{"formula": "LiCaH3", "sg": "Pm-3m", "xc": "ML-r2SCAN", "total (electronic + ionic) dielectric constant": 15}